Predictions of a model fitted to DFT:

Ti2NbGa4 in I4/mmm, (116) surface by an ML model of the study of adsorption in HSE06+D4 (starting from r2SCAN's structures) → ΔE_ads(OH) at the HSE06-D4 level -1.7 eV
C6H10N4O8S2Ir in P-1 by ML-r2SCAN and r2SCAN+rVV10 → low-frequency dielectric constant 4.7
Tm3InN in Pm-3m, no. 221, (100) face by ML-r2SCAN+rVV10 → E_vac − EF 3.3 eV
Ba3Nb2O8(0001) grown on hexagonal La(0001) by ML-r2SCAN+rVV10 (remark: this method failed a lab check) → work of interfacial separation 1.0 J/m²
Ba6CuPoAs2Se in C2/m, no. 12 by ML-r2SCAN+rVV10 → bare plasma frequency ωpl 1.0 eV
Ca3HfMnO6 in R-3c by ML-r2SCAN+U and HSE06 → low-frequency dielectric constant 20
Al0.8Y0.2O1.5/SiGe interface by ML-r2SCAN with hybrid band edges (remark: a learned potential made the glass; this method failed a lab check) → conduction-edge offset (barrier for electrons) 2.1 eV
P63/mmc PtSb(10-10) on Pnma GeSe(100) by ML-r2SCAN+rVV10 with HSE06 band edges (remark: this method failed a lab check) → electron barrier height 0.9 eV
NiSn(TeO4)2 in C2/m by ML-r2SCAN+U → effective mass of holes 2.4 m0
Bi3(Se2O5)(SeO3)3F in P21, Be on Se's site by an ML model of the study of a defect (r2SCAN, against HSE06's band edges) (remark: further charges may be stable) → defect formation energy E_f (EF at midgap, most favorable chemical potentials) 2.2 eV
C20H14Cl2N2 in P-1, no. 2 by ML-r2SCAN+rVV10 → predicted band gap 2.2 eV
amorphous 52.7La2O3–47.3SiO2 (mol%) by ML-DFT-r2SCAN (remark: a learned potential made the glass) → predicted Eg including tail states 4.3 eV
Sb2S3 in C2/m, no. 12, F dopant on a S site, at the chemical potential limit most favorable to the defect by ML-r2SCAN+rVV10 with HSE06 band edges (remark: further charges may be stable) → E_form (EF at midgap) 0.3 eV
Nd6Mg2FeSi3O18 in P21/c, Nd vacancy, in the growth that favours it most by ML-r2SCAN with HSE06 band edges (remark: further charges may be stable) → E_form (EF at midgap) 0.4 eV
SnO2 in P4_2/mnm, no. 136, Pt dopant on an O site by ML-DFT-HSE06 (remark: further charges may be stable) → (0/-) CTL above the VBM 2.9 eV
amorphous Mg64Sb26Sr10 oxynitride with 32% N by ML-DFT-r2SCAN (remark: a learned potential made the glass) → predicted Eg including tail states 2.3 eV
Lu2InS4 in Fd-3m, no. 227 by ML-r2SCAN, quasi-harmonic to first order → mean linear thermal expansion coefficient at 300 K from r2SCAN 12 ×10⁻⁶ K⁻¹
amorphous 33.8Al2O3–43.2ZrO2–10.1Nb2O5–12.9PbO (mol%) by ML-r2SCAN with HSE06's shift (remark: a learned potential made the glass; this method failed a lab check) → predicted Eg (Tauc) 4.3 eV
KSr4SiS4 in C2 by ML-DFT-r2SCAN → low-frequency dielectric constant 11
Si(111) with an YTe overlayer by ML-DFT-r2SCAN → specific interfacial energy 0.3 J/m²
InAs1−xPx (x = 0.0625)/InxAl1−xAs (x = 0.8125) heterojunction, pseudomorphic on GaSb(001) by ML-HSE06 + spin-orbit coupling (remark: this method failed a lab check) → conduction band offset (In0.8125Al0.1875As relative to InAs0.9375P0.0625) 0.2 eV
Zn2Cd2Te3Se in P-1, no. 2, N dopant on a Se site, at the chemical potential limit most favorable to the defect by ML-r2SCAN with HSE06 band edges (remark: further charges may be stable) → E_form (EF at midgap) 2.0 eV
K3GeSb3Te5Se3 in P3, no. 143 by ML-r2SCAN+rVV10 (remark: without LO-TO splitting) → highest optical phonon frequency at Γ 242 cm-1
BaSr2LiCo2CN5 in C2/c by ML-DFT-r2SCAN → predicted band gap 0.8 eV
single-layer HfS2 in contact with Ru(0001) by ML-r2SCAN+rVV10 with HSE06 band edges (remark: this method failed a lab check) → electron barrier height 0.4 eV
NbPtO4 in C2/m by ML-r2SCAN+rVV10 → ΔEf -1.9 eV/atom
RbTeF5 in Pbcm by ML-DFT-r2SCAN → low-frequency dielectric constant 5.8
LaRh in Pm-3m, no. 221, Rh–La antisite pair, charge: 0 by ML-DFT-r2SCAN → energy cost of swapping two nearby atoms 4.0 eV
LiAl3ON3H in C2/m, no. 12 by ML-DFT-r2SCAN → low-frequency dielectric constant 7
a-Si0.97Zr0.03O1.217N0.522 by ML-r2SCAN+rVV10 (remark: a learned potential made the glass) → energy of formation -2.3 eV/atom
a-Al0.59Si0.41O0.906N0.532 by ML-r2SCAN with HSE06's shift (remark: a learned potential made the glass; this method failed a lab check) → predicted Eg (Tauc) 5.1 eV
KYNbTlTe4 in P3m1 by ML-r2SCAN+rVV10 → ΔEf -1.0 eV/atom